Predictions of a model fitted to DFT for known or invented materials (not first-principles results)

1. ordered In0.125Al0.875P (Cm), at 300 kelvin: ML-r2SCAN lattice thermal conductivity 35.6 W/(m K)